Estimates, from a fitted model

For each compound: ML-estimated Debye temperature [kelvin]; ML-estimated mean atomic volume [Å³ per atom]; ML-estimated thermal conductivity κ [W/(m K)]; ML-estimated bulk modulus [GPa]
SiP2W5: 360 14.2 13.7 296
GeRhZr: 360 16.5 10.1 170
As₂Pd₂Y: 260 17.9 20.0 107
LiC5.8B0.2: 660 9.0 126 115
PdIr: 360 14.3 104 266
As₁₂CaCo₄: 390 17.1 3.54 116
Nd₂Rh₃Si₅: 380 16.7 10.3 146
Ho₀.₉₈Sb₀.₆₀₇₅Al₀.₂₀₂₅S₁.₂₁: 240 23 7.5 69
AlHO₁.₉Cl₀.₁: 800 8.4 5.8 110
Yb2Tb: 120 39 1.55 19.6
Ba2NbMoO6: 470 13.5 5.4 166
LaRbSb₂: 170 38 2.84 28.8
Ga₂NaSi₂: 320 20 13.1 51
BaRuSi₃: 350 19.8 13.2 81
Ag₂Br₄Hg: 92 29 0.318 18.0
V3Ge0.8Ga0.2 (Pm-3n): 470 13.7 10.3 174